Estimates from a network trained on simulations for possibly hypothetical materials (not simulated directly)

crystal	theory	remark	electron Schottky barrier [eV]
single-layer Bi2Se3/Tl(0001) interface	ML-r2SCAN+rVV10 with HSE06 band edges	this method failed a lab check	-0.89
single-layer PtS2/1T-TaSe2 interface	ML-r2SCAN+rVV10 with HSE06 band edges	this method failed a lab check	0.77
single-layer GaTe/CoSi2(111) interface	ML-r2SCAN+rVV10 with HSE06 band edges	this method failed a lab check	1.27
monolayer MoSe2 on PtTe	ML-r2SCAN+rVV10 with HSE06 band edges	this method failed a lab check	1.01
single-layer ZrS2/Bi(0001) interface	ML-r2SCAN+rVV10 with HSE06 band edges	this method failed a lab check	0.25
single-layer ZrS3/CoSi2(110) interface	ML-r2SCAN+rVV10 with HSE06 band edges	this method failed a lab check	0.15
monolayer h-BN on Pt(110)	ML-r2SCAN+rVV10 with HSE06 band edges	this method failed a lab check	2.89
single-layer ZrNCl/WSi2(110) interface	ML-r2SCAN+rVV10 with HSE06 band edges	this method failed a lab check	0.14
single-layer GeS/Ni(111) interface	ML-r2SCAN+rVV10 with HSE06 band edges	this method failed a lab check	0.93
monolayer PtTe2 on Nb(110)	ML-r2SCAN+rVV10 with HSE06 band edges	this method failed a lab check	1.03
single-layer PtS2/AuIn2(111) interface	ML-r2SCAN+rVV10 with HSE06 band edges	this method failed a lab check	0.81
monolayer HfS2 on Ag(100)	ML-r2SCAN+rVV10 with HSE06 band edges	this method failed a lab check	0.25
single-layer MoSi2N4/TiTe2 interface	ML-r2SCAN+rVV10 with HSE06 band edges	this method failed a lab check	1.36
monolayer WSi2N4 on TiS2	ML-r2SCAN+rVV10 with HSE06 band edges	this method failed a lab check	2.38
monolayer Bi2Se3 on Pd(111)	ML-r2SCAN+rVV10 with HSE06 band edges	this method failed a lab check	-0.49
single-layer WSSe (S side down)/Zn(0001) interface	ML-r2SCAN+rVV10 with HSE06 band edges	this method failed a lab check	0.37